# Output of a DFT surrogate for possibly hypothetical materials (not calculations)

La3TiFeS7 in I-43m, (110) surface by ML-r²SCAN → vacuum work function 3.73 eV
As2Mn(111) surface in Cmmm, no. 65 by ML-r²SCAN → vacuum work function 4.67 eV
Cu3Ga2Sm3(310) surface in Cmcm, no. 63 by ML-r²SCAN → vacuum work function 3.45 eV
PdZn2(110) surface in Fm-3m, no. 225 by ML-r²SCAN → vacuum work function 4.58 eV